ML estimates for possibly hypothetical materials.

With ML-r2SCAN+rVV10, we obtain for FeBiBN (Pmma) a cohesive energy (E$_{coh}$) of 4.89 eV per atom. With ML-r2SCAN, we obtain for Ca2 Sn1 Te3 (P$\bar{3}$m1, No. 164) a cohesive energy (E$_{coh}$) of 3.74 eV per atom. Calculations on Co4 Cu1 Pt4 (C2/m, No. 12) with ML-r2SCAN yield a cohesive energy (E$_{coh}$) of 5.15 eV per atom. Calculations on Au2 La1 (Imma, No. 74) with ML-r2SCAN yield a cohesive energy (E$_{coh}$) of 4.49 eV per atom. With ML-r2SCAN, we obtain for Hf5 Mn1 Sn3 (P6$_3$/mcm, No. 193) a cohesive energy (E$_{coh}$) of 5.36 eV per atom. With ML-r2SCAN, we obtain for Cr1 Rb3 Zr2 (R$\bar{3}$m, No. 166) a cohesive energy (E$_{coh}$) of 2.54 eV per atom. With ML-r2SCAN, we obtain for Ca1 Ir3 (R3m, No. 160) a cohesive energy (E$_{coh}$) of 6.19 eV per atom. Calculations on ordered Ba$_{0.5}$Sr$_{0.5}$RhAl$_2$ (Pm, No. 6) with ML-r2SCAN yield a cohesive energy (E$_{coh}$) of 4.31 eV per atom. Calculations on Cr1 Mo1 Os1 (Imma, No. 74) with ML-r2SCAN yield a cohesive energy (E$_{coh}$) of 5.58 eV per atom. Calculations on In1 Mg8 Mo7 Nb14 (Amm2, No. 38) with ML-r2SCAN yield a cohesive energy (E$_{coh}$) of 4.82 eV per atom. Calculations on Ac2NI3 (C2/m) with ML-r2SCAN+rVV10 yield a cohesive energy (E$_{coh}$) of 4.61 eV per atom. With ML-r2SCAN, we obtain for Mn1 Ru6 Ti5 (Immm, No. 71) a cohesive energy (E$_{coh}$) of 6.08 eV per atom. With ML-r2SCAN, we obtain for ordered Y$_3$Mo$_{0.125}$W$_{0.875}$N$_5$ (P2$_1$/c, No. 14) a cohesive energy (E$_{coh}$) of 6.47 eV per atom. With ML-r2SCAN+rVV10, we obtain for Ni6Te4IrPt (R-3m) a cohesive energy (E$_{coh}$) of 4.53 eV per atom. Calculations on Fe2Pt9Te (P4/mmm) with ML-r2SCAN yield a cohesive energy (E$_{coh}$) of 5.45 eV per atom. Calculations on Pu3OTe3 (P63/m) with ML-r2SCAN+rVV10 yield a cohesive energy (E$_{coh}$) of 4.98 eV per atom. Calculations on Ge2 Mn1 Ni9 (P4/mmm, No. 123) with ML-r2SCAN yield a cohesive energy (E$_{coh}$) of 4.61 eV per atom. Calculations on Ca2 Ge3 Ni1 (C222$_1$, No. 20) with ML-r2SCAN yield a cohesive energy (E$_{coh}$) of 3.97 eV per atom. Calculations on Mo1 N2 Zr1 (P$\bar{6}$m2, No. 187) with ML-r2SCAN yield a cohesive energy (E$_{coh}$) of 6.38 eV per atom. Calculations on ordered LiBr$_{0.75}$Cl$_{0.25}$ (Pmn2$_1$, No. 31) with ML-r2SCAN yield a cohesive energy (E$_{coh}$) of 3.27 eV per atom. Calculations on Au2 Ba1 Hf1 (P4/mmm, No. 123) with ML-r2SCAN yield a cohesive energy (E$_{coh}$) of 4.44 eV per atom. Calculations on Au5 In4 Pd4 (I4/m, No. 87) with ML-r2SCAN yield a cohesive energy (E$_{coh}$) of 3.65 eV per atom. Calculations on Bi2 K1 Nb4 Ta9 (P4/nmm, No. 129) with ML-r2SCAN yield a cohesive energy (E$_{coh}$) of 6.52 eV per atom. Calculations on Cd2 Ni1 Pd3 (P4mm, No. 99) with ML-r2SCAN yield a cohesive energy (E$_{coh}$) of 3.44 eV per atom.